Estimates, from a fitted model

# ML-estimated Debye temperature [K]; ML-estimated maximum zone-centre phonon frequency [cm⁻¹]
La3Co1.66Ni0.34B2N2.9 is 360 990
barium indium iridium arsenide Ba0.8415In0.0085Ir4As12 is 310 290
molybdenum iodide MoI4 is 110 260
V3Bi2 intermetallic is 190 280
tin barium telluride SnBaTe2 is 170 130
dysprosium niobium boride DyNbB4 is 790 820
LiBi3 intermetallic is 110 180
Ce3Mn4Sn4 intermetallic is 240 210
RhGa2 is 360 260
Fe0.41Rh1.59 intermetallic is 430 230
europium titanium antimonide EuTi4Sb12 is 270 240
SrAl3 intermetallic is 360 340
InSiNi2 is 300 310
Pb0.525Zn0.4Zr0.475Ti0.6O3 is 370 800
strontium zinc copper arsenide SrZn3Cu2As4 is 270 230
SrSnTe2O9 is 350 840
Ho7Pt3 intermetallic (P63mc, no. 186) is 180 170
As2Hf3 is 260 250
copper telluride Cu17Te15 is 180 210
Nb0.95Hf0.05 intermetallic is 260 230
LuAuNi4 intermetallic is 310 310
ZrAsN is 480 530
Bi2PdNi intermetallic is 180 200
Mo3Sn7 intermetallic is 270 240
lanthanum nickel silicide La2Ni2Si is 230 300
Cd2CuP2 is 250 320
HfNbPd is 250 220
CaTm2Ge2O8 is 410 840
tungsten selenide W0.6Se0.4 is 220 270
Ba0.92Ni4Sb7.58Sn4.42 is 260 210
VSiNi2 (Fm-3m) is 320 300
B0.9C0.2Pt is 290 1200